Neural-network predictions (not simulated directly):

When As₄₀Ge₂₇S₂₂Se₁₁ glass is calculated with ML-r2SCAN+D3 (remark: a learned potential made the glass), the formation energy is -0.04 eV/atom. When P₀.₅₁Ti₀.₂₅Si₀.₂₄O₂.₂₅₅ glass is calculated with ML-r2SCAN with HSE06's shift (remark: a learned potential made the glass; this method failed a lab check), the estimated Tauc gap is 4.32 eV. When Y4IrAg3 (Pmm2) is calculated with ML-r2SCAN, the shear modulus is 22.2 GPa. We ran ML-r2SCAN on monoclinic KRb₂Sc₃O₆ (C2/m) (at T = 300 K) and found that its isotopically pure lattice thermal conductivity is 5.4 W/(m K). We ran ML-r2SCAN+rVV10 on Ta₀.₄₁Hf₀.₄Mg₀.₁₉O₂.₀₁₅ glass (remark: a learned potential made the glass) and found that its formation energy is -3.31 eV/atom. When a F_Te center in orthorhombic Ba₂YGaTe₅ (Cmc2₁) is calculated with ML-r2SCAN+rVV10 with HSE06 band edges (remark: further charges may be stable), the transition level above valence band (+1/0) is 1.06 eV. We ran ML-r2SCAN on glassy Au₂₂Hf₁₉Ni₅₉ (remark: a learned potential made the glass; the modulus is about 15% above a fully relaxed glass's) and found that its Young's modulus is 103 GPa. We ran ML-r2SCAN+rVV10 on rhombohedral Na₂Hf(AlO₃)₂ (R3̄) and found that its bulk modulus is 109 GPa. We ran ML-r2SCAN+rVV10, quasi-harmonic to first order on LaZn3Al2 (Cmmm) and found that its mean linear thermal expansion at 300 K by r2SCAN is 15.9 10⁻⁶/K. When a neutral V_O center in rhombohedral CaLaMgFeO₆ (R3) (O-rich chemical potentials) is calculated with ML-r2SCAN+rVV10, the defect formation energy is 2.39 eV. We ran ML-r2SCAN with HSE06's shift on AlLaOxNy glass (Al:La = 51:49, O:N = 51:49) (remark: a learned potential made the glass; this method failed a lab check) and found that its estimated Tauc gap is 3.39 eV. When monoclinic FrRbVSe₃ (C2/m) (at T = 300 K) is calculated with ML-r2SCAN+rVV10, the isotopically pure lattice thermal conductivity is 0.49 W/(m K). We ran ML-r2SCAN+U on monoclinic Lu₂Mo₄O₁₅ (P2₁/c) and found that its estimated band gap is 3.71 eV. When Ba2HfO2S2 (I4/mmm) is calculated with ML-r2SCAN, the shear modulus is 48.5 GPa. When orthorhombic TiAu₁₄W (Cmmm) is calculated with ML-r2SCAN, the plasma frequency is 4.12 eV. When a monoclinic Zn₂Sn₂As₃P(311̄) slab (C2) is calculated with ML-r2SCAN+rVV10, the surface energy is 0.87 J/m2. We ran ML-DD-RSH-CAM on a Mg_In center in orthorhombic ordered In₀.₅Al₀.₅N (Pna2₁) (remark: further charges may be stable) and found that its transition level above valence band (0/-1) is 0.83 eV. We ran ML-r2SCAN+rVV10 on a monoclinic CsSr₄La₂YAs₈(110) slab (C2/m) and found that its ionization energy is 2.97 eV. We ran ML-r2SCAN on LaMgBiGe2 (I-4m2) and found that its phonon-limited resistivity at 300 K is 53 μΩ cm. We ran ML-r2SCAN with HSE06's shift on Ge₃₉La₄₄Se₁₇ glass (remark: a learned potential made the glass; this method failed a lab check) and found that its estimated Tauc gap is 2.01 eV. We ran ML-r2SCAN+rVV10 with HSE06 band edges on Sm substituting for Mg in SrMg₂As₂ (P-3m1) (remark: further charges may be stable; 4f levels left out) and found that its transition level above valence band (+1/0) is 1.83 eV. We ran ML-r2SCAN with HSE06's shift on Ta₀.₄₅Ga₀.₃Te₀.₁₈Si₀.₀₇O₂.₀₇₅ glass (remark: a learned potential made the glass; this method failed a lab check) and found that its estimated Tauc gap is 4.46 eV. We ran ML-r2SCAN on orthorhombic Ta₃Nb₄Pd (Pmmm) and found that its energy of formation is -0.07 eV/atom. We ran ML-r2SCAN+rVV10 on tetragonal ZnAl₂SnAs₄ (I4̄2m) (temperature: 300) and found that its mean lattice thermal conductivity with one isotope of each element at 300 K by the Boltzmann equation in r2SCAN is 26.6 W/(m K). We ran ML-r2SCAN+rVV10 on the Sn-terminated calcium stannate (010)–rhenium(0001) interface (remark: this method failed a lab check) and found that its work of separation is 2.51 J/m². We ran ML-r2SCAN+rVV10 on Al(001) on Ti-ended Ti3AlC2(0001) (312 MAX structure) (remark: this method failed a lab check) and found that its work of separation is 3.94 J/m². When an orthorhombic KHoMo₂O₈(001) slab (Pbcn) is calculated with ML-r2SCAN (remark: 4f levels left out), the ionization energy is 7.07 eV. When amorphous Bi46Ti35Ge10Si9 oxide is calculated with ML-r2SCAN+rVV10 (remark: a learned potential made the glass), the formation energy is -2.29 eV/atom. When tetragonal Sr₁₆Hf₃ZrTi₁₂Te₄₈ (I4mm) is calculated with ML-HSE06, the estimated band gap is 0.59 eV. When hafnium oxide covered by crystalline Mn₃TaN₄ is calculated with ML-r2SCAN (remark: a learned potential made the glass), the unrelaxed work of separation is 1.96 J/m². We ran ML-HSE06 on monoclinic RbAgHfTe₂S (P2₁/m) and found that its electronic permittivity is 7.47. When Ce4PSeS2 (P2/m) is calculated with ML-r2SCAN+rVV10, the bulk modulus is 72 GPa.